Crystal & Space group & Case & Method & Remark & Result \\
\hline
amorphous Fe$_{0.52}$Co$_{0.2}$Ta$_{0.04}$B$_{0.24}$ & - & - & ML-DFT-r2SCAN & a learned potential made the glass & formation energy per atom (E$_{form}$) -0.01 eV/atom \\
CaMn(SeO3)2 & P21/c & - & ML-r²SCAN+U & - & predicted band gap 3.82 eV \\
In$_{4}$Si$_{4}$S$_{7}$O$_{7}$ (1$\bar{1}$0) & #2 & - & ML-DFT-r2SCAN & - & γ$_{surf}$ 0.41 J/m2 \\
Ti2AlC & P63/mmc & Al and Ti on each other's sites, charge: 0 & ML-DFT-r2SCAN & - & formation energy of a pair of neighbouring anti-site defects 3.13 eV \\
AgFe$_{2}$ (116) & #141 & - & ML-DFT-r2SCAN & - & E$_{ads}$ of NH$_{3}$ (r2SCAN) -0.75 eV \\
LaMn$_{2}$Al$_{8}$ (110) & #55 & - & ML-DFT-r2SCAN & - & E$_{vac}$ − E$_{F}$ 3.91 eV \\
amorphous hafnium zirconium aluminum oxynitride (Zr/(Hf+Zr+Al) = 0.38, Al/(Hf+Zr+Al) = 0.17, N/(N+O) = 0.22) & - & - & ML-r²SCAN+rVV10 & a learned potential made the glass & mass density (ρ) 7.25 g/cm3 \\
CaLaGa3S7 & P21 & (10-1) surface & ML-DFT-r2SCAN & - & E$_{ad}$ of S using r²SCAN 0.05 eV \\
Ca$_{2}$Ni$_{2}$Ga & #166 & - & ML-r²SCAN+rVV10 & - & shear modulus 19.9 GPa \\
Zn3SeS2 & Cc & interstitial Se, in the growth that favours it most & ML-r²SCAN with HSE06 band edges & further charges may be stable & formation energy (E$_{F}$ = E$_{g}$/2) 2.94 eV \\
a-ZrO$_{2}$ with a Rh$_{3}$Mg metal gate & - & - & ML-DFT-r2SCAN & a learned potential made the glass & unrelaxed work of adhesion 2.54 J/m2 \\
GdF3 & P213 & (100) surface & ML-r²SCAN+rVV10 & - & ionization energy 8.98 eV \\
Bi$_{3}$Ga$_{5}$O$_{12}$ & #230 & H$_\text{i}$ & an ML model of the study of a defect (r²SCAN, against HSE06's band edges) & further charges may be stable & defect formation enthalpy at mid-gap E$_{F}$ under the growth conditions most favourable to the defect 1.05 eV \\
RhO2 on diamond(111) & - & - & ML-r²SCAN with HSE06 band edges & this method failed a lab check & E$_{c}$ − E$_{F}$ at the interface 3.97 eV \\
La$_{2}$AgS$_{4}$ & #14 & - & ML-DFT-HSE06 & - & high-frequency dielectric constant ε$_{∞}$ 6.68 \\
ScIn$_{2}$F$_{5}$ & #15 & - & ML-r²SCAN and HSE06 & - & static dielectric constant κ 22.7 \\